# Surrogate-model predictions for materials that may not exist

ML-r2SCAN+rVV10 with HSE06 band edges run on MnAs(10-10) contact on AlInAs2(112) [zincblende (110)] (remark: this method failed a lab check) finished: barrier height ΦBn = 0.60 eV
ML-r2SCAN+rVV10 run on hexagonal Rb2Sn2S3 (P63/mmc) finished: formation energy from the elements = -0.91 eV/atom